Surrogate-model predictions

ThRh3(110)/Sn(100) | ML-predicted r2SCAN+rVV10 | work of separation: 3.65 J/m²
YB2(11-20)/HgF2(100) | ML-predicted r2SCAN+rVV10 (remark: this method failed a lab check: work of separation) | work of separation: 4.17 J/m²
V2GaC(10-10)/Ru2B3(10-10) | ML-predicted r2SCAN+rVV10 | work of separation: 3.41 J/m²
LaPb3(100)/CaAg(111) | ML-predicted r2SCAN+rVV10 | work of separation: 1.28 J/m²
TaSe3(001)/MgSiN2(010) | ML-predicted r2SCAN+rVV10 (remark: this method failed a lab check: work of separation) | work of separation: 0.55 J/m²
Hf2Ge(112)/rhombohedral InSe(0001) | ML-predicted r2SCAN+rVV10 (remark: this method failed a lab check: work of separation) | work of separation: 1.66 J/m²
AgCl(100)/Ba3P4(110) | ML-predicted r2SCAN+rVV10 | work of separation: 1.27 J/m²
Pm-3m PdCu3(100) on Fm-3m Pt(111) | ML-predicted r2SCAN+rVV10 | work of separation: 4.06 J/m²
RuAl2(101)/ZnPtF6(01-12) | ML-predicted r2SCAN+rVV10 | work of separation: 1.86 J/m²
RuB2(100)/LaRu2(111) | ML-predicted r2SCAN+rVV10 | work of separation: 3.41 J/m²
monoclinic tungsten trioxide-structured WO3(010) with an Ir(111) overlayer | ML-predicted r2SCAN+rVV10 (remark: this method failed a lab check: a work of adhesion's change between two substrates) | work of separation: 0.64 J/m²
Pm-3m TmTl(100) on Pmc21 AlGaN2(100) [wurtzite (11-20)] | ML-predicted r2SCAN+rVV10 (remark: this method failed a lab check: work of separation) | work of separation: 3.27 J/m²
Ba2CaWO6(112)/AgBr(100) | ML-predicted r2SCAN+rVV10 | work of separation: 0.76 J/m²
WTe2(001)/Bi(01-12) | ML-predicted r2SCAN+rVV10 | work of separation: 0.28 J/m²
Pt(111)/CrSb(0001) | ML-predicted r2SCAN+rVV10 | work of separation: 4.04 J/m²
ZrTe3(001)/Ca4As2O(001) | ML-predicted r2SCAN+rVV10 (remark: this method failed a lab check: work of separation) | work of separation: 0.5 J/m²
BP(110)/SiC2N4(100) | ML-predicted r2SCAN+rVV10 | work of separation: 1.02 J/m²
ScNi2(111)/PrMg(111) | ML-predicted r2SCAN+rVV10 | work of separation: 2.79 J/m²
Hf3Ge(110)/Ru2Si(001) | ML-predicted r2SCAN+rVV10 | work of separation: 5.23 J/m²
PtSi(101)/KErTe2(10-14) | ML-predicted r2SCAN+rVV10 (remark: this method failed a lab check: work of separation) | work of separation: 1.03 J/m²
Im-3m Li(110) on C2/m TaAs2(20-1) | ML-predicted r2SCAN+rVV10 | work of separation: 2.32 J/m²
Cmcm Fe3Al2Si4(021) on Immm Rb2PtS2(013) | ML-predicted r2SCAN+rVV10 (remark: this method failed a lab check: work of separation) | work of separation: 1.51 J/m²
RuO2(110)/WB(001) | ML-predicted r2SCAN+rVV10 | work of separation: 2.25 J/m²
Zn(0001)/HfW2(100) | ML-predicted r2SCAN+rVV10 | work of separation: 3.57 J/m²